PdO₂ (P4/ncc) by ML-HSE06 => predicted E_g 1.5 eV
InSn₂Se₄ (I-42d) by ML-HSE06 => predicted E_g 0.0 eV
KMnAg₂Cl₆ (P1) by ML-HSE06 => predicted E_g 0.3 eV
Ra3Mn3PoO11 (I-4m2) by ML-HSE06 => predicted E_g 2.2 eV
BaZr₂O₅ (Pnma) by ML-HSE06 => predicted E_g 5.4 eV
LiGd(SiN₂)₂ (P1) by ML-HSE06 => predicted E_g 4.4 eV
YSc₃AsSe₃ (C2) by ML-HSE06 => predicted E_g 0.0 eV
K₂TeSe₂ (Cmc2₁) by ML-HSE06 => predicted E_g 1.4 eV
Ca₂Pd₄Hf₃As (P2₁/c) by ML-HSE06 => predicted E_g 0.0 eV
SrBe2H6 (C2/c) by ML-HSE06 => predicted E_g 4.8 eV
Sc₂Bi₂Mo₃O₁₅ (Ima2) by ML-HSE06 => predicted E_g 3.9 eV
Mg₂HgTe₃ (Cc) by ML-DD-RSH-CAM with spin-orbit coupling => predicted E_g 2.3 eV